Surrogate-model predictions for possibly hypothetical materials

ML-r²SCAN+rVV10 gives a-In0.5Zn0.26W0.16Al0.08O1.61 (remark: a learned potential made the glass) a Young's modulus of 93 GPa. ML-r²SCAN+rVV10 predicts that a-Ge0.39S0.33Sb0.28 (remark: a learned potential made the glass) has a Young's modulus of 37.8 GPa. ML-r²SCAN+rVV10 predicts that amorphous Zn75Ga12Hf13 oxide (remark: a learned potential made the glass) has a Young's modulus of 99 GPa. ML-r²SCAN+rVV10 predicts that amorphous In60Sn26W14 oxide (remark: a learned potential made the glass) has a Young's modulus of 102 GPa. ML-r²SCAN+rVV10 predicts that a-Ge0.79As0.21 (remark: a learned potential made the glass) has a Young's modulus of 65 GPa. ML-r²SCAN+rVV10 predicts that amorphous In43Ga39Co18 oxide (remark: a learned potential made the glass) has a Young's modulus of 110 GPa. ML-r²SCAN+rVV10 predicts that amorphous Al67Ca15Zr10Sb8 oxynitride with 40% N (remark: a learned potential made the glass) has a Young's modulus of 146 GPa. ML-r²SCAN+rVV10 predicts that amorphous arsenic-tellurium (40 at.% As and 60 at.% Te) (remark: a learned potential made the glass) has a Young's modulus of 19.4 GPa. ML-r²SCAN+rVV10 predicts that a-Hf0.66Zr0.28Ba0.06O1.94 (remark: a learned potential made the glass) has a Young's modulus of 134 GPa. ML-r²SCAN+rVV10 gives a-La0.62Si0.24Ca0.14O1.55 (remark: a learned potential made the glass) a Young's modulus of 77 GPa. ML-r²SCAN+rVV10 predicts that a-Al$_2$O$_3$–MgO–La$_2$O$_3$–Nb$_2$O$_5$ (64 mol% Al$_2$O$_3$, 24.6 mol% MgO, 8.8 mol% La$_2$O$_3$, 2.6 mol% Nb$_2$O$_5$) (remark: a learned potential made the glass) has a Young's modulus of 131 GPa. ML-r²SCAN+rVV10 predicts that a-B0.61Al0.24H0.08Ni0.07 (1.777 g/cm3) (remark: a learned potential made the glass) has a Young's modulus of 128 GPa.